Estimates for ideal, clean interfaces

Calculations on YAg(110) deposited on TiSi₂(021) [Cmcm] with estimated r²SCAN+rVV10 yield a work of separation of 2.79 J/m². With estimated r²SCAN+rVV10, we obtain for SrZnF₄(001) deposited on KI(100) a work of separation of 0.34 J/m². With estimated r²SCAN+rVV10, we obtain for P6322 Ni3N(0001) on P-3m1 CaMg2N2(0001) (remark: this method failed a lab check: work of separation) a work of separation of 1.76 J/m². Calculations on Pm-3m ZrIr3(111) on Pm-3m LaMg(110) with estimated r²SCAN+rVV10 yield a work of separation of 3.4 J/m².